Estimated by a model fitted to DFT

| Formula | Space group | Case | Theory | Remark | Result |
|---|---|---|---|---|---|
| alpha-Al2O3 | R-3c | Te substituting for O adjacent to an extra Mn atom between lattice sites | surrogate HSE06 | shallow levels aren't counted | transition level below conduction band (+6/+5) 7.97 eV |
| monoclinic ZrO2 | - | 1NN complex of In on the Zr sublattice with Sr on the Zr sublattice | ML-predicted HSE06 | shallow levels aren't counted | -1/-3 transition level relative to the CBM (downward) 3.46 eV |
| InGaZnO4 | P2/m | Ag on In's site next to Mg on Ga's site, an ordered alloy | estimated HSE06 | shallow levels aren't counted | -1/-2 transition level relative to the CBM (downward) 1.86 eV |
| orthorhombic Si2N2O | - | Hf substituting for Si immediately neighbouring the Al_Si substitutional defect | surrogate HSE06 | shallow levels aren't counted | -1/-3 thermodynamic level below the CBM 0.16 eV |
| wurtzite GaN | P63mc | interstitial O beside an extra, interstitial Ga atom | ML-HSE06 | shallow levels aren't counted | transition level below conduction band (+3/+1) 1.99 eV |
| C | Fd-3m | P on C's site next to interstitial Na | ML-predicted HSE06 | shallow levels aren't counted | transition level below conduction band (+1/0) 1.19 eV |
| wurtzite AlN | - | C on Al's site next to La on Al's site | surrogate HSE06 | shallow levels aren't counted | energy of the -1/-2 transition below the conduction band bottom 0.74 eV |
| 4H-SiC | - | complex of one O atom in an interstitial position and a single Sr atom replacing Si at nearest-neighbour separation | ML-estimated HSE06 | shallow levels aren't counted | +2/+1 transition level relative to the CBM (downward) 2.9 eV |
| hexagonal GeO2 | - | P_O-Sn_Ge pair | ML-predicted HSE06 | shallow levels aren't counted | energy of the +2/+1 transition below the conduction band bottom 3.77 eV |
| monoclinic Ga2O3 | - | As at a site normally held by O next to Ag at a site normally held by Ga | ML-predicted HSE06 | shallow levels aren't counted | energy of the -2/-3 transition below the conduction band bottom 0.47 eV |
| hexagonal La2O3 | P-3m1 | Zn_La-O_i complex | surrogate HSE06 | shallow levels aren't counted | charge transition level (-1/-3) below the conduction band minimum 3.04 eV |
| polar orthorhombic HfO2 | - | extra Mn atom between lattice sites immediately neighbouring one La atom in place of a host Hf atom | ML-predicted HSE06 | shallow levels aren't counted | transition level below conduction band (-2/-3) 0.38 eV |
| β-Si3N4 | P63/m | 1NN complex of Fe at an interstitial site with an extra O atom between lattice sites | estimated HSE06 | shallow levels aren't counted | E_C − ε(0/-1) 3.38 eV |